Neural-network predictions for possibly hypothetical materials

We ran ML-r2SCAN with HSE06 band edges on a chromium-on-niobium substitution in YNbO4 [C2/c] (remark: further charges may be stable) and found that its acceptor ionization energy (-1/0) is 2.72 eV. When Cs vacancy in CsCrP2O2Se5 [P1] is calculated with ML-HSE06 (remark: further charges may be stable), the acceptor ionization energy (-1/0) is 0.30 eV. We ran ML-DD-RSH-CAM on a bromine-on-sulfur substitution in kiddcreekite Cu6SnWS8 (remark: further charges may be stable) and found that its acceptor ionization energy (-1/0) is 2.02 eV. When S vacancy in Ag2ZnIn2S5 [I-42d] is calculated with ML-DD-RSH-CAM (remark: further charges may be stable), the acceptor ionization energy (-1/0) is 1.94 eV. When N on S's site in IrBiS [Pbca] is calculated with ML-HSE06 (remark: further charges may be stable), the acceptor ionization energy (-1/0) is 0.53 eV. When the sulfur self-interstitial in SbCuS [Pnma] is calculated with ML-HSE06 (remark: further charges may be stable), the acceptor ionization energy (-1/0) is 0.40 eV. We ran ML-r2SCAN with HSE06 band edges on Mg vacancy in MgInGeS4 [I-4] (remark: further charges may be stable) and found that its acceptor ionization energy (-1/0) is 0.62 eV. We ran ML-r2SCAN with HSE06 band edges on a carbon-on-oxygen substitution in PrScSiO5 [P-1] (remark: further charges may be stable; 4f levels left out) and found that its acceptor ionization energy (-1/0) is 3.22 eV. When a lithium-on-calcium substitution in Ca2SiSe4 [Pnma] is calculated with ML-r2SCAN+rVV10 with HSE06 band edges (remark: further charges may be stable), the acceptor ionization energy (-1/0) is 0.87 eV. We ran ML-DD-RSH-CAM on As on O's site in AgAuSc2O4 [P-3m1] (remark: further charges may be stable) and found that its acceptor ionization energy (-1/0) is 1.99 eV. We ran ML-DD-RSH-CAM on Sn on As's site in IrAs3 [Im-3] (remark: further charges may be stable) and found that its acceptor ionization energy (-1/0) is 0.00 eV. We ran ML-r2SCAN+rVV10 with HSE06 band edges on N on Se's site in BaSe2 [C2/c] (remark: further charges may be stable) and found that its acceptor ionization energy (-1/0) is 1.23 eV. We ran ML-DD-RSH-CAM on a gallium-on-calcium antisite in CaGa2S4 [Fddd] (remark: further charges may be stable) and found that its acceptor ionization energy (-1/0) is 1.92 eV. We ran ML-HSE06 on the titanium self-interstitial in HgTiO3 [P21/c] (remark: further charges may be stable) and found that its acceptor ionization energy (-1/0) is 3.07 eV. When a carbon-on-phosphorus substitution in SrAgP [P63/mmc] is calculated with ML-HSE06 (remark: further charges may be stable), the acceptor ionization energy (-1/0) is 0.00 eV. We ran ML-r2SCAN with HSE06 band edges on a manganese-on-niobium substitution in Ba4Nb2TeO12 [R3m] (remark: further charges may be stable) and found that its acceptor ionization energy (-1/0) is 1.22 eV. When Ag vacancy in AgGa2AsSe2 [I-4m2] is calculated with ML-r2SCAN with HSE06 band edges (remark: further charges may be stable), the acceptor ionization energy (-1/0) is 0.06 eV. When a lead-on-arsenic substitution in Sr2MgAs2 [Cmc21] is calculated with ML-r2SCAN+rVV10 with HSE06 band edges (remark: further charges may be stable), the acceptor ionization energy (-1/0) is 0.76 eV. We ran ML-r2SCAN with HSE06 band edges on Na on V's site in Na3VO4 [P63mc] (remark: further charges may be stable) and found that its acceptor ionization energy (-1/0) is 2.79 eV. When a nitrogen-on-oxygen substitution in SrO2 [Pnma] is calculated with ML-r2SCAN with HSE06 band edges (remark: further charges may be stable), the acceptor ionization energy (-1/0) is 3.14 eV. We ran ML-DD-RSH-CAM on a missing sodium atom in Na10YbSn12 [I-43m] (remark: further charges may be stable) and found that its acceptor ionization energy (-1/0) is 0.12 eV. We ran ML-r2SCAN with HSE06 band edges on a magnesium-on-aluminum substitution in AgAlGe2O6 [C2/c] (remark: further charges may be stable) and found that its acceptor ionization energy (-1/0) is 1.51 eV. We ran ML-r2SCAN+rVV10 with HSE06 band edges on a lithium-on-cadmium substitution in Cd2SnSe4 [I-4] (remark: further charges may be stable) and found that its acceptor ionization energy (-1/0) is 0.18 eV. We ran ML-DD-RSH-CAM on a missing lithium atom in BiLiPtSe3 [P212121] (remark: further charges may be stable) and found that its acceptor ionization energy (-1/0) is 0.07 eV. When a phosphorus-on-silicon substitution in ordered SiSe1.5S0.5 [Cm] is calculated with ML-r2SCAN+rVV10 with HSE06 band edges (remark: further charges may be stable), the acceptor ionization energy (-1/0) is 1.86 eV. When N on O's site in CaGe2O5 [Pbam] is calculated with ML-HSE06 (remark: further charges may be stable), the acceptor ionization energy (-1/0) is 2.53 eV. When the phosphorus self-interstitial in Ba6In4AgSb6P [P1] is calculated with ML-HSE06 (remark: further charges may be stable), the acceptor ionization energy (-1/0) is 0.37 eV. When N on O's site in Sr2Zr3O8 [C2/m] is calculated with ML-HSE06 (remark: further charges may be stable), the acceptor ionization energy (-1/0) is 1.99 eV. We ran ML-DD-RSH-CAM on a copper-on-tellurium substitution in Cd2ZnTe2Se [Cmc21] (remark: further charges may be stable) and found that its acceptor ionization energy (-1/0) is 1.66 eV. We ran ML-HSE06 on a missing strontium atom in Sr(N3)2 [P21/m] (remark: further charges may be stable) and found that its acceptor ionization energy (-1/0) is 1.03 eV. When an indium-on-barium substitution in BaMgTe2 [Pnma] is calculated with ML-r2SCAN+rVV10 with HSE06 band edges (remark: further charges may be stable), the acceptor ionization energy (-1/0) is 0.80 eV. We ran ML-HSE06 on a niobium-on-zirconium substitution in Y2Zr2S7 [Imm2] (remark: further charges may be stable) and found that its acceptor ionization energy (-1/0) is 1.41 eV.